Output of a DFT surrogate (not simulated directly)

Sc5UCu6 (Cmmm) by ML-DFT (r2SCAN) -> density of states at the Fermi level with spin-orbit coupling 0.68 per eV per atom
CrV4O11 (P21/c) by ML-r2SCAN+U shifted to the HSE06 gap -> reciprocal dispersive power 10.3